Estimates for ideal, clean interfaces

## Ca3GeO(121) deposited on potassium oxide (110)
ML-estimated r²SCAN+rVV10 results
interface separation energy: 1.02 J m-2

## platinum monogermanide (001) deposited on niobium-germanium(100)
ML-estimated r²SCAN+rVV10 results
interface separation energy: 3.45 J m-2